At the ML-r2SCAN+rVV10 shifted to the HSE06 gap level, Rb2PuSbTe4 (space group #164) shows a direct absorption coefficient at 589 nm of 2.0 per μm.